Estimated by a model fitted to DFT

Mg(0001) in contact with Ta2O5(100) / ML-r²SCAN+rVV10 (remark: this method failed a lab check: a work of adhesion's change between two substrates) / separation work 0.88 J/m^2
film of cubic YPd3(111) on hexagonal Hf(10-11) / ML-r²SCAN+rVV10 / ideal work of separation (W_sep) 3.67 J/m^2
film of cubic AuZn(100) on orthorhombic ZrSi(111) / ML-r²SCAN+rVV10 / ideal work of separation (W_sep) 2.43 J/m^2
Pm-3m LaMg(100) on Cmcm ScGe(010) / ML-r²SCAN+rVV10 / ideal work of separation (W_sep) 1.56 J/m^2